Rough figures, taken from calculations and perturbed at random.

In the case of La on Hf's site next to Sc on Hf's site in HfZrO4 (Pc, an ordered alloy) (remark: the host may rearrange around La_Hf–Sc_Hf(0)), the pairing energy for neutral defects (positive means attraction) from approximate DFT-HSE06 is about 1.19 eV.
The pairing energy for neutral defects (positive means attraction) for a copper–zirconium defect pair (Cu_i–Zr_Si) in low quartz (SiO2), according to approximate DFT-HSE06, is 0.59 eV.
The approximate DFT-HSE06 prediction for the pairing energy for neutral defects (positive means attraction) of a zinc–gallium defect pair (Zn_Al–Ga_Al) in AlN is -0.24 eV.
For the pairing energy for neutral defects (positive means attraction) of a tin–copper defect pair (Sn_Ga–Cu_Ga) in GaAs, approximate DFT-HSE06 yields 1.58 eV.
The value we adopt for the approximate DFT-HSE06 pairing energy for neutral defects (positive means attraction) of a fluorine–aluminum defect pair (F_i–Al_Ga) in monoclinic InGaZnO4 (P2/m, an ordered alloy) (remark: Al_Ga–F_i can rearrange into a lower defect; F_i can rearrange into a lower defect) is 0.42 eV.
For the pairing energy for neutral defects (positive means attraction) of interstitial H next to interstitial H in zinc-blende GaP (F-43m), approximate DFT-HSE06 yields about 3.36 eV.
Question: For a lithium–nitrogen defect pair (Li_i–N_O) in monoclinic HfO2, what is the pairing energy for neutral defects (positive means attraction) in approximate DFT-HSE06? Answer: about 4.49 eV.
Using approximate DFT-HSE06, we find that the pairing energy for neutral defects (positive means attraction) for a fluorine–lanthanum defect pair (F_i–La_Hf) in monoclinic HfO2 (remark: the host may rearrange around La_Hf–F_i(0); the host may rearrange around F_i(0); F_i can rearrange into a lower defect) is 2.06 eV.
The approximate DFT-HSE06 data give the pairing energy for neutral defects (positive means attraction) for a silicon–boron defect pair (Si_Ge–B_Ge) in Ge as about 0.24 eV.
Property: pairing energy for neutral defects (positive means attraction); system: an iron–fluorine defect pair (Fe_Ga–F_N) in GaN; approximate DFT-HSE06 value: about 1.2 eV.
With exchange and correlation described by approximate DFT-HSE06, the pairing energy for neutral defects (positive means attraction) for a fluorine–sodium defect pair (F_i–Na_Ca) in cubic CaF2 (Fm-3m) is -0.21 eV.
Approximate DFT-HSE06 pairing energy for neutral defects (positive means attraction) for a titanium–silicon defect pair (Ti_Hf–Si_Hf) in baddeleyite-type HfO2: about -0.06 eV.
The approximate DFT-HSE06 pairing energy for neutral defects (positive means attraction) for a gallium–silver defect pair (Ga_Zn–Ag_Zn) in ZnO is about 1.6 eV.
Approximate DFT-HSE06 pairing energy for neutral defects (positive means attraction) for Ca on Al's site next to Zn on Al's site in alpha-Al2O3 (R-3c): 0.85 eV.
Using approximate DFT-HSE06, we find that the pairing energy for neutral defects (positive means attraction) for a germanium–gallium defect pair (Ge_Al–Ga_Al) in AlN is about -0.2 eV.
